CdZnTe2(110) with a ZrTe3 overlayer | ML-r2SCAN with HSE06 band edges (remark: this method failed a lab check) | electron barrier height: 0.90 eV
AlGaN2(000-1) with a Re overlayer | ML-r2SCAN with HSE06 band edges (remark: this method failed a lab check) | electron barrier height: 1.66 eV
AlSb(001) with a ZrAg overlayer | ML-r2SCAN with HSE06 band edges (remark: this method failed a lab check) | electron barrier height: 0.81 eV
ZnS(001) with a HfSn overlayer | ML-r2SCAN with HSE06 band edges (remark: this method failed a lab check) | electron barrier height: 1.01 eV
c-BN(001) with a Zr3In overlayer | ML-r2SCAN with HSE06 band edges (remark: this method failed a lab check) | electron barrier height: 3.08 eV
InAlAs2(110) with a ScPd3 overlayer | ML-r2SCAN with HSE06 band edges (remark: this method failed a lab check) | electron barrier height: 0.50 eV
InP(110) with a VPt2 overlayer | ML-r2SCAN with HSE06 band edges (remark: this method failed a lab check) | electron barrier height: 0.36 eV
Ge(100) with a TiZn2 overlayer | ML-r2SCAN with HSE06 band edges (remark: this method failed a lab check) | electron barrier height: 0.47 eV
Ge(100) with a Sc3FeC4 overlayer | ML-r2SCAN with HSE06 band edges (remark: this method failed a lab check) | electron barrier height: 0.35 eV
ZnO(0001) with a C49-TiSi2 overlayer | ML-r2SCAN with HSE06 band edges (remark: this method failed a lab check) | electron barrier height: -0.78 eV
AlGaN2(0001) with a VP overlayer | ML-r2SCAN with HSE06 band edges (remark: this method failed a lab check) | electron barrier height: 1.94 eV
Ge(110) with an YGa2 overlayer | ML-r2SCAN with HSE06 band edges (remark: this method failed a lab check) | electron barrier height: 0.46 eV
Rh2Si on CdS(10-10) | ML-r2SCAN with HSE06 band edges (remark: this method failed a lab check) | electron barrier height: 0.36 eV
VGe2 on β-Ga2O3(-201) | ML-r2SCAN with HSE06 band edges (remark: this method failed a lab check) | electron barrier height: 0.19 eV
AlSb(001) with a ScH2 overlayer | ML-r2SCAN with HSE06 band edges (remark: this method failed a lab check) | electron barrier height: 0.74 eV
3C-SiC(100) with a TaNi2Ga overlayer | ML-r2SCAN with HSE06 band edges (remark: this method failed a lab check) | electron barrier height: 0.64 eV